These notes report only estimates from a machine-learned model of what the named methods would give, not calculations or measurements. Some random noise has been added.

Question: For Hf at an interstitial site bound to a vacancy whose nearest neighbours include two Si in diamond-cubic Ge (Fd-3m), what is the interstitial trapping energy (energy before capture minus energy after, neutral charge states throughout) in ML-DFT-HSE06? Answer: 3.80 eV.
In the case of vanadium at an interstitial site added to a vacant site bordered by one Te in substitutional positions in diamond-cubic Ge, the trap binding energy (last interstitial only, all species neutral, positive if trapped) from ML-DFT-HSE06 is about 3.13 eV.
In the case of the Cr_Ge-Al_i associate in zinc blende Si0.5Ge0.5 (F-43m, compositionally ordered alloy), the E_bind for neutral pair from neutral constituents (energy cost of separating the pair) from ML-DFT-HSE06 is 2.3 eV.
For a system consisting of an extra Li atom between lattice sites added to a dopant-vacancy complex of composition NV in germanium (remark: all defects neutral), the ML-DFT-HSE06 stepwise interstitial binding energy is 2.22 eV.
ML-DFT-HSE06 | a vacancy decorated with one Sn and one S on adjacent substitutional sites in diamond cubic Si (Fd-3m) | vacancy-dopant cluster binding energy (amount by which the neutral cluster lies below all its isolated neutral parts) | about 3.7 eV
The short answer is that the ML-DFT-r2SCAN segregation energy per dopant atom for a substitutional Zn atom at the interface between Cu and Si(100) (remark: an idealized interface) is -2.10 eV.
If you need the interstitial trapping energy for the vacancy-centred NV cluster in elemental silicon-I after capturing an interstitial W atom (remark: all defects neutral), ML-DFT-HSE06 gives about 3.4 eV.
For the Cr3Si/SiGe(100) heterointerface hosting Mg occupying one Si site (remark: an idealized interface), ML-DFT-r2SCAN gives the interfacial segregation energy as about -2.2 eV.
For the pairing energy (neutral pair from neutral constituents, energy cost of separating the pair) of Si incorporated on the P sublattice complexed with C incorporated on the In sublattice in zinc-blende InP (F4̄3m, No. 216), ML-DFT-HSE06 yields 2.0 eV.
Here the relaxed work of separation (cost per unit area of detaching the film, with the impurity on the more favourable face) for RuAl(110) on Mo2C(111) with 1.1e15 Mg atoms per square centimetre trapped beneath the film (remark: not checked against measurements) is given by ML-DFT-r2SCAN as 2.24 J/m2.
Turning to a defect pair of a Bi substitutional on Ge and a Na substitutional on Ge in zinc-blende Si₀.₅Ge₀.₅ (ordered alloy phase), the ML-DFT-HSE06 E_bind (neutral defects, > 0 is attractive) amounts to about 1.7 eV.
Based on ML-DFT-r2SCAN, the interface segregation energy (lowest-energy interface site minus semiconductor bulk site) for interstitial Sc at the Al0.8Y0.2O1.5/Ge(100) interface (remark: an idealized interface; a learned potential made the glass) is estimated at about -4.4 eV.
